formula & space group & case & functional & remark & result \\
\hline
CaCdAlAsS₂ & #160 & point defect Pr_Ca, in the growth that favours it most & ML-r²SCAN+rVV10 with HSE06 band edges & further charges may be stable & defect formation energy with E_F halfway between the VBM and CBM 0.2 eV \\
Cu₂HgGeTeS₃ & #8 & point defect V_Hg, in the growth that favours it most & ML-r²SCAN+rVV10 with HSE06 band edges & further charges may be stable & defect formation energy with E_F halfway between the VBM and CBM 1.0 eV \\
KMoO2(PO4) & Fddd & F on O's site, in the growth that favours it most & ML-r²SCAN with HSE06 band edges & further charges may be stable & defect formation energy with E_F halfway between the VBM and CBM -0.2 eV \\
RaAl₂O(ScO₃)₂ & #155 & point defect K_Ra, in the growth that favours it most & ML-r²SCAN with HSE06 band edges & further charges may be stable & defect formation energy with E_F halfway between the VBM and CBM 0.4 eV \\
tantalum sulfide Ta₂S₉ & #2 & point defect F_S, in the growth that favours it most & ML-r²SCAN+rVV10 with HSE06 band edges & further charges may be stable & defect formation energy with E_F halfway between the VBM and CBM 0.3 eV \\
MgTi₃V₂Si₂O₁₆ & #14 & point defect Va_Mg, in the growth that favours it most & ML-r²SCAN with HSE06 band edges & further charges may be stable & defect formation energy with E_F halfway between the VBM and CBM 2.5 eV \\
Zn₂TeS & #122 & point defect Te_S, in the growth that favours it most & ML-r²SCAN+rVV10 with HSE06 band edges & further charges may be stable & defect formation energy with E_F halfway between the VBM and CBM 0.1 eV \\
Sc2SnO5 & Cmc21 & Sb on Sn's site & an ML model of the study of a defect (r²SCAN, against HSE06's band edges) & further charges may be stable & ΔE_f of the defect at midgap under optimal growth conditions for its formation -0.6 eV \\
SiC & #160 & point defect Ga_Si & an ML model of the study of a defect (r²SCAN, against HSE06's band edges) & further charges may be stable & ΔE_f of the defect at midgap under optimal growth conditions for its formation 1.3 eV \\
silver magnesium tin sulfide Ag₂MgSnS₄ & #82 & point defect V_Ag, in the growth that favours it most & ML-r²SCAN with HSE06 band edges & further charges may be stable & defect formation energy with E_F halfway between the VBM and CBM 0.6 eV \\
rubidium gallium silver oxide RbGa₂AgO₄ & #15 & point defect Ag_Ga, in the growth that favours it most & ML-r²SCAN with HSE06 band edges & further charges may be stable & defect formation energy with E_F halfway between the VBM and CBM 1.9 eV \\
magnesium mercury zinc sulfide MgHgZn₂S₄ & #121 & point defect La_Hg, in the growth that favours it most & ML-r²SCAN with HSE06 band edges & further charges may be stable & defect formation energy with E_F halfway between the VBM and CBM 1.4 eV \\
Pb₃GeO₅ & #4 & point defect Hᵢ, in the growth that favours it most & ML-r²SCAN with HSE06 band edges & further charges may be stable & defect formation energy with E_F halfway between the VBM and CBM 0.5 eV \\
PbTiO3 & I4/m & interstitial F, in the growth that favours it most & ML-r²SCAN with HSE06 band edges & further charges may be stable & defect formation energy with E_F halfway between the VBM and CBM 0.7 eV \\
aluminum protactinium chloride AlPaCl₈ & #82 & point defect S_Cl & an ML model of the study of a defect (r²SCAN+rVV10, against HSE06's band edges) & further charges may be stable & ΔE_f of the defect at midgap under optimal growth conditions for its formation 1.4 eV \\
Ba2MgGa2P4 & C2/m & C on P's site, in the growth that favours it most & ML-r²SCAN with HSE06 band edges & further charges may be stable & defect formation energy with E_F halfway between the VBM and CBM 2.3 eV \\
sodium thallium indium sulfide Na₂TlInS₄ & #10 & point defect N_S, in the growth that favours it most & ML-r²SCAN+rVV10 with HSE06 band edges & further charges may be stable & defect formation energy with E_F halfway between the VBM and CBM 3.8 eV \\
Sr₃MgSb₂O₉ & #194 & point defect W_Sb, in the growth that favours it most & ML-r²SCAN with HSE06 band edges & further charges may be stable & defect formation energy with E_F halfway between the VBM and CBM 0.3 eV \\
yttrium phosphide YP₅ & #11 & point defect Se_P, in the growth that favours it most & ML-r²SCAN with HSE06 band edges & further charges may be stable & defect formation energy with E_F halfway between the VBM and CBM 1.0 eV \\
CaLaCuSeS₂ & #63 & point defect S_La, in the growth that favours it most & ML-r²SCAN with HSE06 band edges & further charges may be stable & defect formation energy with E_F halfway between the VBM and CBM 2.1 eV \\
lanthanum lutetium tin sulfide La₄Lu₈Sn₃S₂₁ & #70 & point defect Sᵢ, in the growth that favours it most & ML-r²SCAN with HSE06 band edges & further charges may be stable & defect formation energy with E_F halfway between the VBM and CBM 1.0 eV \\
scandium tungsten oxide Sc₂WO₆ & #150 & point defect Sc_W, in the growth that favours it most & ML-r²SCAN with HSE06 band edges & further charges may be stable & defect formation energy with E_F halfway between the VBM and CBM 3.1 eV \\
cesium magnesium cadmium telluride Cs₄Mg₃Cd₃Te₈ & #23 & point defect Al_Mg & an ML model of the study of a defect (r²SCAN+rVV10, against HSE06's band edges) & further charges may be stable & ΔE_f of the defect at midgap under optimal growth conditions for its formation 0.1 eV \\
barium telluride BaTe & #225 & point defect Hᵢ, in the growth that favours it most & ML-r²SCAN+rVV10 with HSE06 band edges & further charges may be stable & defect formation energy with E_F halfway between the VBM and CBM 2.0 eV \\
Sb4(P2Se6)3 & P21/c & F on Se's site, in the growth that favours it most & ML-r²SCAN+rVV10 with HSE06 band edges & further charges may be stable & defect formation energy with E_F halfway between the VBM and CBM 0.8 eV \\
bismuth vanadium oxide BiVO₄ & #52 & point defect Cl_O, in the growth that favours it most & ML-r²SCAN with HSE06 band edges & further charges may be stable & defect formation energy with E_F halfway between the VBM and CBM 0.9 eV \\
gold phosphide AuP₃ & #204 & point defect Se_P, in the growth that favours it most & ML-r²SCAN with HSE06 band edges & further charges may be stable & defect formation energy with E_F halfway between the VBM and CBM 1.3 eV \\
SrGeTeO₆ & #188 & point defect C_O, in the growth that favours it most & ML-r²SCAN with HSE06 band edges & further charges may be stable & defect formation energy with E_F halfway between the VBM and CBM 6.1 eV \\
AgGaTeS & Cc & Bi on S's site & an ML model of the study of a defect (r²SCAN+rVV10, against HSE06's band edges) & further charges may be stable & ΔE_f of the defect at midgap under optimal growth conditions for its formation 1.5 eV \\
ZrO2 & Pca21 & interstitial H & an ML model of the study of a defect (r²SCAN, against HSE06's band edges) & further charges may be stable & ΔE_f of the defect at midgap under optimal growth conditions for its formation 1.0 eV \\
orthorhombic Zr₃N₄ & - & point defect La_Zr & an ML model of the study of a defect (r²SCAN, against HSE06's band edges) & further charges may be stable & ΔE_f of the defect at midgap under optimal growth conditions for its formation 2.2 eV \\
magnesium molybdenum oxide MgMoO₄ & #13 & point defect Hᵢ, in the growth that favours it most & ML-r²SCAN with HSE06 band edges & further charges may be stable & defect formation energy with E_F halfway between the VBM and CBM -0.6 eV \\